SrRh5As2 (I4mm) by ML-r2SCAN meta-GGA → visible light transmittance of a 10 nm film 23.3 %